Machine-learning estimates, not calculations

Compound & Functional & Remark & Result \\
\hline
SrF$_{2}$(110) covered by Ru$_{5}$Si$_{3}$(110) & estimated r²SCAN+rVV10 & this method failed a lab check: work of separation & work of separation per unit area 0.95 J m-2 \\
Ir(001) bonded to Sn-ended SrSnO$_{3}$(010) (orthorhombic perovskite type) & estimated r²SCAN+rVV10 & this method failed a lab check: a work of adhesion's change between two substrates & interface separation energy 2.39 J m-2 \\
Fe(110) bonded to RhSi(110) (FeSi type) & estimated r²SCAN+rVV10 & this method has passed no lab check, and failed one on pairs that react & interface separation energy 3.65 J m-2 \\
Bi$_{2}$SiO$_{5}$(100) covered by VIr$_{3}$(100) & estimated r²SCAN+rVV10 & this method failed a lab check: work of separation & work of separation per unit area 3.68 J m-2 \\